Rough figures, taken from calculations and perturbed at random

polar orthorhombic HfO2 (space group Pca21), complex of C on the O site and Sr on the Hf site | approximate HSE06 | ε(0/-1) above the valence band maximum 2.8 eV